Compound, Space group, Case, Theory, Remark, Result
YAu contact on InP (110), -, -, ML-r2SCAN with HSE06 band edges, this method failed a lab check, φBn 0.12 eV
Ac3La9Sc4N16, P2/c, -, ML-r²SCAN, -, total (electronic + ionic) dielectric constant 88
copper scandium oxide, R-3m, "hydrogen in an interstitial position (H_i), growth conditions most conducive to defect formation", ML-r2SCAN with HSE06 band edges, further charges may be stable, E_form (EF at midgap) 1.73 eV
Ba3Rh2Zn, P-31m, -, ML-r²SCAN, -, ωp 2.41 eV
In7Lu6NbPd24, P-31m, (10-10) slab, ML-r²SCAN, -, vacuum work function 4.19 eV
amorphous Fe60Mg31Zr9, -, -, ML-r²SCAN, a learned potential made the glass, per-atom formation energy 0.13 eV atom⁻¹
potassium thiogallate, C2/c, "(20-1) slab, from the bulk band edges", ML-r²SCAN, -, E_vac − E_VBM 5.43 eV
GaAs0.1875Sb0.8125/InAs0.4375P0.5625 on GaSb(110), -, -, ML-HSE06+SOC, this method failed a lab check, CBO (InAs0.4375P0.5625 − GaAs0.1875Sb0.8125) -0.47 eV
Fm-3m Cs2PbCl6(110) on Fm-3m Rb2SnCl6(100), -, -, ML-r2SCAN+rVV10, this method failed a lab check, ideal work of separation (W_sep) 0.23 J/m²
Ca5Ge2Se2, Cmce, -, ML-r²SCAN, -, bulk modulus B0 46.7 GPa
CuMg2InSb4, I-42m, -, ML-r²SCAN, without LO-TO splitting, top zone-centre optical mode 245 cm^-1
AlAs0.75Sb0.25/In0.875Ga0.125As0.3125P0.6875 grown on GaAs(110), -, -, ML-HSE06+SOC, this method failed a lab check, CBO (In0.875Ga0.125As0.3125P0.6875 − AlAs0.75Sb0.25) -0.18 eV
IrOSi, P21/c, -, ML-r²SCAN, -, predicted energy gap 0.52 eV
BaLa2NiO5, I4/mcm, -, ML-HSE, -, high-frequency dielectric constant 4.39
amorphous 75.9HfO2–21.5SiO2–2.6Al2O3 (mol%), -, -, ML-r²SCAN, a learned potential made the glass, static dielectric constant ε0 14.4
In0.6875Ga0.3125As0.8125Sb0.1875/In0.9375Al0.0625P grown on InP(001), -, -, ML-HSE06+SOC, this method failed a lab check, CBO (In0.9375Al0.0625P − In0.6875Ga0.3125As0.8125Sb0.1875) 0.44 eV
tetragonal BaSrTi2O6 (110) [perovskite (100)]/tetragonal PrOBr (001) interface, -, -, ML-r2SCAN+rVV10 with HSE06 band edges, 4f levels left out, VBO (BaSrTi2O6 − PrOBr) 1.59 eV
ordered MgGe0.5Si0.5N2, Pmn21, silver in an interstitial position (Ag_i), "an ML model of the study of a defect (r2SCAN, against HSE06's band edges, with one trapped carrier's self-interaction removed)", further charges may be stable, "defect formation energy (DFE) with EF at the center of the band gap, under defect-favoring growth conditions 5.41 eV"
a-Ga0.37Ti0.33La0.3O1.17N0.33, -, -, ML-HSE, a learned potential made the glass, predicted band gap including tail states 3.65 eV
PbTiO3/Ca0.5Pb0.5SnO3 grown on KTaO3(001), -, -, an ML model of a dielectric-dependent hybrid+SOC, this method failed a lab check, CBO (Ca0.5Pb0.5SnO3 − PbTiO3) 0.71 eV
Cd (0001) deposited on antifluorite-type Li2O (110), -, -, ML-r2SCAN+rVV10 with HSE06 band edges, -, φBn 3.50 eV
GaMoN3, Pca21, (100) slab, ML-r²SCAN, -, surface energy γ 0.95 J/m²
GST124, R-3m, "germanium vacancy diffusion, ion charge: 2, path: the easiest", ML-r2SCAN+rVV10 on a learned potential's paths, -, migration energy barrier 1.49 eV
cubic BaO (100)/orthorhombic Ag5SbS4 (110) interface, -, -, ML-r2SCAN+rVV10 with HSE06 band edges, -, VBO (BaO − Ag5SbS4) -0.07 eV